Machine-learning estimates, not calculations

Crystal, Symmetry, System, Theory, Remark, Result
4H-SiC, -, Bi on Si's site next to interstitial Li, ML-predicted HSE06, -, "complex binding energy, Bi_Si(+1) + Li_i(+1) → Bi_Si–Li_i(+2) -0.23 eV"
HfO2, P21/c, "migration of interstitial Fe, monoclinic, charge +1", ML-predicted r2SCAN, -, kinetic barrier to long-range diffusion 2.93 eV
beta-Ga2O3, -, Hf_Ga-Y_Ga pair, surrogate HSE06, -, fixed-charge binding energy (q = +1) 0.07 eV
zinc-blende InP, -, complex of copper substituting for indium and a Ni_i interstitial, ML-estimated HSE06, shallow levels aren't counted, position of the 0/-1 level above the VBM 1 eV
tetragonal ZrO2, -, "diffusion of interstitial vanadium, q=+5", ML-HSE06, -, migration barrier 2.17 eV
cubic Sc2O3, Ia-3, substitutional Cu on the Sc site and an interstitial H atom on neighbouring sites, ML-predicted HSE06, shallow levels aren't counted, location of ε(0/-1) above the valence band edge 2.55 eV
Al2O3, -, "Ru in interstitial configuration with charge +2, θ-phase", ML-estimated HSE06, -, long-range migration barrier 1.44 eV
rock-salt MgO, -, first-neighbour pair formed by the Na-on-Mg substitution and one Te atom in place of a host O atom, ML-predicted HSE06, -, binding energy (positive if they attract) (Na_Mg(-1) + Te_O(+4) → Na_Mg–Te_O(+3)) 2.41 eV